Task: estimate the ML-r2SCAN result for Y$_{8}$IrPdAu$_{3}$ (P2/m).
Answer: interband ε2 (0.75 eV) 42.5

Task: estimate the ML-r2SCAN result for CsPu2SnTe11Mo6 (R-3).
Answer: absorption of a small sphere in water (400 to 700 nm) 8.20 μm²/μm³

Q: What does ML-r2SCAN give for La$_{6}$ZnAg$_{5}$ (Cmmm)?
A: The least unscreened plasma energy over polarisations is 3.81 eV.

Task: estimate the ML-r2SCAN result for Na$_{3}$Ba$_{2}$TaO$_{6}$ (C2/m).
Answer: formation energy with spin-orbit coupling -2.58 eV/atom